Surrogate-model predictions

surrogate HSE06 predicts that B at a Hf site paired with a Br_O substitution in polar orthorhombic HfO2 (remark: shallow levels aren't counted) has a ε(+4/+2) referenced to the valence band edge of 0.78 eV.